ML estimates for possibly hypothetical materials (not simulated directly):

| Crystal | Symmetry | Case | Functional | E_f [eV] |
|---|---|---|---|---|
| Cd2Hg2Sb2Se3O4 | C2 | neutral vacancy on the Sb sublattice, Sb-rich | ML-r2SCAN+rVV10 | 3.24 |
| Ba6GaAgPt | P21/m | neutral vacancy on the Ga sublattice, Ga-rich | ML-r2SCAN | 0.84 |
| Li2Mg30Zn8S39 | P-4m2 | neutral vacancy on the S sublattice, S-rich | ML-r2SCAN | 4.26 |
| LiNb2B6 | Pmm2 | neutral vacancy on the Nb sublattice, Nb-rich | ML-r2SCAN | 3.85 |
| Co2RuZn3 | P4/mmm | neutral vacancy on the Ru sublattice, Ru-rich | ML-r2SCAN | 0.39 |
| CaTiO3 | P21/c | neutral vacancy on the O sublattice, O-rich | ML-r2SCAN | 6.06 |
| Ru2HfSn | P63/mmc | neutral vacancy on the Ru sublattice, Ru-rich | ML-r2SCAN | 0.23 |
| Y5Ti4 | Pnma | neutral Y vacancy, Y-rich | ML-r2SCAN | 1.91 |
| Mn5GaP4Se4 | Fmm2 | neutral vacancy on the Mn sublattice, Mn-rich | ML-r2SCAN | 1.56 |
| Eu3CrIr8Rh5 | I4/mmm | neutral Rh vacancy, Rh-rich | ML-r2SCAN | 1.35 |
| Ca2Nb5O9 | P4/mmm | neutral vacancy on the Ca sublattice, Ca-rich | ML-r2SCAN | 2.49 |
| SiSe2 | I41/acd | neutral vacancy on the Se sublattice, Se-rich | ML-r2SCAN+rVV10 | 2.05 |
| Bi2InTe4 | Cmcm | neutral vacancy on the Te sublattice, Te-rich | ML-r2SCAN+rVV10 | 1.01 |
| SnBiB2N4 | P-1 | neutral vacancy on the N sublattice, N-rich | ML-r2SCAN | 3.73 |
| Ba3GeS | Pnma | neutral vacancy on the S sublattice, S-rich | ML-r2SCAN+rVV10 | 5.28 |
| hatchite (TlAgPbAs2S5) | - | neutral vacancy on the S sublattice, S-rich | ML-r2SCAN | 1.26 |
| Ca5Ta4O12 | C2/m | neutral O vacancy, O-rich | ML-r2SCAN | 6.04 |
| CdGeO3 | Pmma | neutral vacancy on the Ge sublattice, Ge-rich | ML-r2SCAN+rVV10 | 8.90 |
| Sc9Mn3N2 | P-3m1 | neutral vacancy on the N sublattice, N-rich | ML-r2SCAN | 4.33 |
| Sc2MnAlBi | P-6m2 | neutral vacancy on the Bi sublattice, Bi-rich | ML-r2SCAN+rVV10 | 3.06 |
| Zr26Nb2Mo4C19Ir13 | P4/mmm | neutral vacancy on the Ir sublattice, Ir-rich | ML-r2SCAN | 0.65 |
| Sr11Sb4Te5 | Cc | neutral Te vacancy, Te-rich | ML-r2SCAN+rVV10 | 4.59 |
| Zn3La2N4 | P63/mmc | neutral vacancy on the N sublattice, N-rich | ML-r2SCAN | 1.42 |
| Si4O9 | P2/m | neutral vacancy on the O sublattice, O-rich | ML-r2SCAN+rVV10 | 2.23 |